# Approximate values from a learned model for known or invented materials (not calculations)

Ca3Ti2O5F4 (I4/mmm, tetragonal), (001) surface by ML-DFT-r2SCAN -> surface energy per unit area 0.65 J/m2
GdTeO4F (C2/m, monoclinic) by ML-r2SCAN+U -> formation enthalpy -2.31 eV per atom
Zn2GaPN4 (Pc), (010) surface by ML-DFT-r2SCAN -> ionization potential 5.47 eV
MgZn2SnAsN5 (P21), (10-2) surface by ML-r2SCAN+rVV10 -> ionization potential 5.13 eV
non-crystalline Ge35Te55Se10 by ML-DFT-HSE06 (remark: a learned potential made the glass) -> estimated electronic band gap ignoring tail states 1.30 eV
LiLuHf4Zr15O39 (P1, triclinic), temperature: 300 by ML-DFT-r2SCAN -> directionally averaged lattice thermal conductivity κ_l at room temperature for a monoisotopic composition (Peierls–Boltzmann equation, r2SCAN) 4.4 W/mK
Ni7Ge4 (P-6m2, hexagonal), diffusion of interstitial Ge, path: the easiest by ML-r2SCAN on a learned potential's paths -> diffusion barrier 0.68 eV
MnPt3O6 (Cmmm, orthorhombic) by ML-DFT-r2SCAN -> effective mass of holes 0.91 m₀